Surrogate-model predictions

cubic Pt (110) covered by rhombohedral PtTe (0001) / ML-estimated r²SCAN+rVV10 / ideal work of separation (W_sep) 2.22 J/m^2
hexagonal CdS (11-20) covered by tetragonal ZrH2 (112) / ML-estimated r²SCAN+rVV10 (remark: this method failed a lab check: work of separation) / ideal work of separation (W_sep) 1.42 J/m^2
tetragonal BiOCl (001) covered by hexagonal NiSb (10-10) / ML-estimated r²SCAN+rVV10 (remark: this method failed a lab check: work of separation) / ideal work of separation (W_sep) 0.21 J/m^2
Pb (001) coating on W5Si3 (101) / ML-estimated r²SCAN+rVV10 (remark: this method has passed no lab check, and failed one on pairs that react) / separation work 1.9 J/m^2
tetragonal ZnGa2S4 (100) covered by cubic Cu3Au (100) / ML-estimated r²SCAN+rVV10 (remark: this method failed a lab check: work of separation) / ideal work of separation (W_sep) 1.54 J/m^2
hexagonal Ti3AlC2 (0001) covered by cubic YB12 (111) / ML-estimated r²SCAN+rVV10 / ideal work of separation (W_sep) 8.23 J/m^2
R-3m MoB2(10-14) on Fm-3m NbN(100) / ML-estimated r²SCAN+rVV10 / ideal work of separation (W_sep) 2.85 J/m^2
tetragonal Ba3TiS5 (001) covered by tetragonal Cu2HgSiTe4 (001) / ML-estimated r²SCAN+rVV10 / ideal work of separation (W_sep) 0.75 J/m^2
cubic FeNi3 (111) covered by monoclinic MoO2 (010) / ML-estimated r²SCAN+rVV10 / ideal work of separation (W_sep) 2.03 J/m^2
rhombohedral KLaO2 (0001) covered by rhombohedral Ca2AsI (0001) / ML-estimated r²SCAN+rVV10 / ideal work of separation (W_sep) 0.19 J/m^2
Cu (111) coating on anatase-type TiO2 (101) / ML-estimated r²SCAN+rVV10 (remark: this method failed a lab check: a work of adhesion's change between two substrates) / separation work 0.74 J/m^2
Cu3Au(111) on SnO2(101) (rutile structure) / ML-estimated r²SCAN+rVV10 (remark: this method failed a lab check: a work of adhesion's change between two substrates) / separation work 1.82 J/m^2
hexagonal BN (0001) covered by monoclinic TaSb2 (001) / ML-estimated r²SCAN+rVV10 (remark: this method failed a lab check: work of separation) / ideal work of separation (W_sep) 0.37 J/m^2
Fd-3m Co3O4(110) on R3m BaTiO3(11-20) / ML-estimated r²SCAN+rVV10 / ideal work of separation (W_sep) 2.52 J/m^2
trigonal CaO2H2 (0001) covered by cubic C (110) / ML-estimated r²SCAN+rVV10 / ideal work of separation (W_sep) 0.48 J/m^2
cubic KBr (100) covered by rhombohedral Ni3C (10-14) / ML-estimated r²SCAN+rVV10 (remark: this method failed a lab check: work of separation) / ideal work of separation (W_sep) 0.76 J/m^2